Approximate values from a learned model for known or invented materials.

## PaWRbO6 in Ima2, #46
ML-r2SCAN + spin-orbit coupling results
r2SCAN gap with the coupling: 2.91 eV

## PtRbKF6 in P21, #4
ML-r2SCAN+rVV10 results
highest phonon frequency: 631 cm-1

## CrPtSe4 in P2/m
ML-r2SCAN+rVV10 results
net magnetic moment: 0.103 μB/atom

## Co5C3 in Cmmm, #65
ML-r²SCAN results
interband ε2 (3 eV): 14.8

## MoSc6O12 in R-3, #148
ML-r²SCAN results
electron density of states mass: 12.9 m_e

## Zn16HgLa2 in R3m, #160
ML-r²SCAN results
plasmonic quality −ε1/ε2 at 633 nm: 0.12

## Y3Sc2Si4 in P21/c, #14
ML-r²SCAN results
rms Fermi velocity: 1.93 ×10⁵ m/s

## Cu3GeS4 in I-42m, #121
ML-r²SCAN results
wavelength (dip in reflectance): 571 nm

## Eu2SrI6 in P-31m
ML-r2SCAN+rVV10 shifted to the HSE06 gap results
direct absorption at 589 nm: 0.0 per μm

## Ru2HfSc in R32, #155
ML-r²SCAN results
interband ε2 (2 eV): 19.7

## Rh6Ir4In8Al5 in P4/mmm, #123
ML-r²SCAN results
absorption of a small sphere in water (700 to 1350 nm): 5.85 μm²/μm³

## Gd2Te2Se2O15 in P-1, #2
ML-r²SCAN results
distance to the next conduction band of its spin: 0.29 eV

## Au4Zn4VTa3Mg3 in P4/nmm, #129
ML-r²SCAN results
interband ε2 (1 eV): 41.1

## AlIn2Au5 in P1, #1
ML-r²SCAN results
unscreened plasma energy of free electrons: 6.12 eV

## Cu8Ga12Zn15Ba10Si5 in P-4m2, #115
ML-r²SCAN results
unscreened plasma energy of free electrons: 3.66 eV

## Pt9CaTa2 in P4222, #93
ML-r²SCAN results
least unscreened plasma energy over polarisations: 1.66 eV

## Mg5Zn4Sb6Rh8Au8 in C222
ML-r²SCAN results
resistivity times mean free path: 18.1 ×10⁻¹⁶ Ω m²

## Zn4Co5Fe in P4/mmm, #123
ML-r²SCAN results
resistivity times mean free path along worst axis: 26.3 ×10⁻¹⁶ Ω m²

## Mg2Ni2AgZn5 in P4/mbm
ML-r²SCAN results
interband ε2 (3 eV): 12.6

## Ca2AlGaSi8Sn2Au6 in Immm, #71
ML-r²SCAN results
interband ε2 (1.25 eV): 22.6

## Ca2Bi2O2S3 in R-3m
ML-r2SCAN shifted to the HSE06 gap results
onset of direct absorption at 10 per μm: 3.01 eV

## CaTeBr6 in Cm
ML-r2SCAN+rVV10 results
volume: 33.7 Å³/atom

## BiCoHf in I4/mmm, #139
ML-r2SCAN+rVV10 results
resistivity times mean free path along best axis: 25.1 ×10⁻¹⁶ Ω m²

## IrSn3Ga6Sc3Sr4 in Pm-3m, #221
ML-r²SCAN results
reflectance (633 nm): 56.1 %

## ScCu2YSi in P4/nmm, #129
ML-r²SCAN results
colour CIELAB (L*): 74.5

## ZnCa2Ba8 in P2/m, #10
ML-r²SCAN results
remark: probably metallic, and in good metals electrons carry most of the heat
minimum lattice thermal conductivity: 0.200 W/(m K)

## Ba2MnS3 in Pnma
ML-r2SCAN+rVV10 and HSE06 results
strongest infrared line: 200 cm-1

## GaGePtRh in Pmmm, #47
ML-r²SCAN results
rms Fermi velocity: 7.26 ×10⁵ m/s

## Ca2LaCu4Ga2 in C2/m
ML-r²SCAN results
elastic constant (C13): 44 GPa

## orthorhombic SiS2(010) covered by cubic CaO(100)
ML-r2SCAN+rVV10 results
interface dipole: 0.15 eV

## cryolite-type InNa3F6
ML-r²SCAN results
density: 3.71 g/cm³

## HfCe3K3Se8 in R-3m, #166
ML-r2SCAN+rVV10 results
magnetisation: 0.055 T